Estimated by a model fitted to DFT

ML-predicted r2SCAN+rVV10 predicts that a P21212 Pd7Se4(010)/P63/mmc Os(0001) stack has an interface separation energy of 3.06 J/m^2.
ML-predicted r2SCAN+rVV10 gives an Imm2 Cu2SnTe3(010)/Fm-3m Rh(110) stack an interface separation energy of 2.53 J/m^2.
ML-predicted r2SCAN+rVV10 gives a P-3m1 HfTe2(0001)/Fm-3m Pd(100) stack an interface separation energy of 1.53 J/m^2.
ML-predicted r2SCAN+rVV10 gives a P42/mnm CrO2(110)/P42/mnm RuO2(100) stack an interface separation energy of 1.11 J/m^2.
ML-predicted r2SCAN+rVV10 predicts that a Fm-3m Co2FeAl(111)/P21/m Nb2Se3(10-1) stack has an interface separation energy of 1.74 J/m^2.
ML-predicted r2SCAN+rVV10 predicts that a P6/mmm AlB2(0001)/P-31m Ta2N(0001) stack has an interface separation energy of 7.01 J/m^2.
ML-predicted r2SCAN+rVV10 predicts that a Fm-3m Co(111)/Fm-3m K2O(111) stack (remark: this method failed a lab check: work of separation) has an interface separation energy of 0.67 J/m^2.
ML-predicted r2SCAN+rVV10 gives a Fm-3m Au(110)/Pnma BaCl2(001) stack (remark: this method failed a lab check: work of separation) an interface separation energy of 0.56 J/m^2.
ML-predicted r2SCAN+rVV10 gives a P6/mmm SrPd5(10-10)/I-42d CuInSe2(110) stack (remark: this method failed a lab check: work of separation) an interface separation energy of 1.88 J/m^2.
ML-predicted r2SCAN+rVV10 gives a Fm-3m SrCl2(110)/P42/mnm RuIn3(101) stack an interface separation energy of 0.63 J/m^2.
ML-predicted r2SCAN+rVV10 gives Cmcm HfTe5(010) on P-3m1 La2O2S(0001) (remark: this method failed a lab check: work of separation) an interface separation energy of 0.31 J/m^2.
ML-predicted r2SCAN+rVV10 gives a C2/m TaTe2(20-1)/Fm-3m Rh(100) stack an interface separation energy of 1.91 J/m^2.